Surrogate-model predictions

According to estimated r2SCAN+rVV10, a film of cubic PdCu3(111) on tetragonal NaMgAs(001) (remark: this method failed a lab check: work of separation) has a work of separation W_sep of 0.96 J/m^2. At the estimated r2SCAN+rVV10 level, a film of trigonal zirconium ditelluride (0001) on hexagonal lithium nitride (10-10) (remark: this method failed a lab check: work of separation) shows a work of separation W_sep of 0.57 J/m^2.